Estimated by a model fitted to DFT

formula  method  remark  work of separation [J/m²]
fcc Co(110) grown on orthorhombic Ag$_{3}$PS$_{4}$(100)  ML-estimated r²SCAN+rVV10  this method failed a lab check: work of separation  1.89
cubic BaTe(100) grown on ferroelectric orthorhombic HfO$_{2}$(100)  ML-estimated r²SCAN+rVV10  -  0.94
cubic LuS(100) grown on orthorhombic RuAs$_{2}$(010)  ML-estimated r²SCAN+rVV10  this method failed a lab check: work of separation  1.9
fluorite CaF$_{2}$(110) grown on tetragonal LaCuOS(001)  ML-estimated r²SCAN+rVV10  -  0.64